{"compound": "Ba₃V₄O₁₃", "space_group": "No. 15", "method": "ML-r²SCAN+U", "predicted band-gap energy (incl. SOC) [eV]": 3.49}
{"compound": "ordered AlP₀.₇₅As₀.₂₅", "space_group": "No. 121", "system": "temperature: 300 K", "method": "ML-r²SCAN+rVV10", "frequency at 50% cumulative lattice thermal conductivity [cm⁻¹]": 73.3}